junction between KTa$_{0.25}$Nb$_{0.75}$O$_3$ and Y$_{0.5}$Bi$_{0.5}$ScO$_3$ grown on KTaO$_3$(001); an ML model of a dielectric-dependent hybrid + spin-orbit coupling (remark: this method failed a lab check); barrier height for electrons going from KTa$_{0.25}$Nb$_{0.75}$O$_3$ to Y$_{0.5}$Bi$_{0.5}$ScO$_3$: 1.98 eV